{"formula": "HfNbN3", "sg": "Pcca, No. 54", "xc": "ML-r²SCAN", "E_form [eV/atom]": -1.44}